Mg6AuAl2 (P-62m); ML-r²SCAN; E_coh (SOC) 2.47 eV atom⁻¹
Si6FeRu (I4/mmm); ML-r²SCAN; E_coh (SOC) 4.87 eV atom⁻¹
MnSiMo6IrPt (P3m1); ML-r²SCAN; E_coh (SOC) 5.51 eV atom⁻¹
Sr2PtCuIn4 (Amm2); ML-r²SCAN; E_coh (SOC) 3.29 eV atom⁻¹
WRu3 (Pmm2); ML-r²SCAN; E_coh (SOC) 6.47 eV atom⁻¹
Ba2SnS3 (Immm); ML-r²SCAN; E_coh (SOC) 4.36 eV atom⁻¹
SrIrSn3 (I4mm); ML-r²SCAN; E_coh (SOC) 3.97 eV atom⁻¹
Hf3Ti3GaCo3Cu2 (Amm2); ML-r²SCAN; E_coh (SOC) 4.99 eV atom⁻¹
CsHgCl3 (Pnma); ML-r2SCAN+rVV10; E_coh (SOC) 2.55 eV atom⁻¹
Sr4HfAlPt4 (P4mm); ML-r²SCAN; E_coh (SOC) 4.59 eV atom⁻¹
Cs3ZnSn4 (Pmmn); ML-r²SCAN; E_coh (SOC) 2.25 eV atom⁻¹
ZrNb3Ir4 (P4/mmm); ML-r²SCAN; E_coh (SOC) 6.97 eV atom⁻¹
PdAuSn2 (Cmcm); ML-r²SCAN; E_coh (SOC) 3.70 eV atom⁻¹
Ca2PtIn (P4/mmm); ML-r²SCAN; E_coh (SOC) 3.59 eV atom⁻¹
YNiBi (P63mc); ML-r²SCAN; E_coh (SOC) 4.12 eV atom⁻¹
MgInPTe (Pmn21); ML-r2SCAN+rVV10; E_coh (SOC) 3.19 eV atom⁻¹
ZrNb2C2 (Immm); ML-r²SCAN; E_coh (SOC) 7.38 eV atom⁻¹
BaCaAsI (R3m); ML-r2SCAN+rVV10; E_coh (SOC) 3.85 eV atom⁻¹
ZrNiAuGa2 (P4/nmm); ML-r²SCAN; E_coh (SOC) 4.33 eV atom⁻¹
BiScGeS5 (C2/c); ML-r²SCAN; E_coh (SOC) 3.91 eV atom⁻¹
Mg9CuSb2 (P4/mmm); ML-r²SCAN; E_coh (SOC) 2.15 eV atom⁻¹
Ca2TiIn6Se12 (P4mm); ML-r²SCAN; E_coh (SOC) 3.47 eV atom⁻¹
Zr5CoBi3 (P-62m); ML-r²SCAN; E_coh (SOC) 4.59 eV atom⁻¹
Sc6CrSb3F7 (Amm2); ML-r²SCAN; E_coh (SOC) 5.16 eV atom⁻¹
TaY5In4 (P4/mmm); ML-r²SCAN; E_coh (SOC) 4.10 eV atom⁻¹
Ba6RhPdAu2 (R3); ML-r²SCAN; E_coh (SOC) 3.33 eV atom⁻¹
ordered AgTe0.5Se1.5 (P21/c); ML-r2SCAN+rVV10; E_coh (SOC) 2.76 eV atom⁻¹
RbLiOsBr6 (P-31c); ML-r2SCAN+rVV10; E_coh (SOC) 3.00 eV atom⁻¹
ZrPtPd5 (P4/mmm); ML-r²SCAN; E_coh (SOC) 5.02 eV atom⁻¹
Zr2Zn3Al3 (Pmmm); ML-r²SCAN; E_coh (SOC) 3.77 eV atom⁻¹
TiZrSnC (P-3m1); ML-r²SCAN; E_coh (SOC) 6.04 eV atom⁻¹
YWN3 (P21/m); ML-r²SCAN; E_coh (SOC) 6.37 eV atom⁻¹